Estimates, from a fitted model

# ML-estimated Debye temperature [K]; ML-estimated atomic volume [Å³]
Zr0.7V0.3C0.967 | 711, 11.86
HfBe13 | 864, 8.94
Ca3Sc2Ni2Ge4O16 | 504, 11.79
Te3Cu5 | 215, 19.52
NdCu4Ag | 265, 15.72
LuB2Os [Pnma] | 430, 11.97
AlDy4Se8 | 231, 25.1
Ba0.833Sr0.017Ir4As12 | 306, 19.03
TiMn2N4 | 582, 10.59
V0.2Ta0.8 | 254, 17.32
Ti2Y | 295, 22.0
Zr2TaPt | 233, 19.28
AlBe | 701, 12.26
MgO2In | 464, 12.20
Bi3N2O2 | 181, 18.23
Mg2FeReO6 | 514, 10.39
YGa9Co2 | 349, 16.36
Ni3S2B | 368, 12.16
Sr2MgLuSb8Rh8 | 247, 20.6
Ba0.92Ni4Sb9.33Sn2.67 | 253, 23.5
V2As | 433, 14.05
CaZnAsF | 349, 17.76
SrDy2ZnO5 | 408, 13.30
YbPtSi | 234, 18.15
Sr0.05Ca0.95PPd3 [Pnma] | 235, 16.84
CuZn2SnS4 | 312, 20.7
GeO4N4H10 | 373, 8.50
TaTe5Rh | 171, 26.5
Ti3Ni4Ga4 [I-42m] | 404, 13.73
CeP2Os3 | 308, 15.94
Eu3Ga12Rh4 | 269, 17.82
TmTa2Si4 | 416, 16.36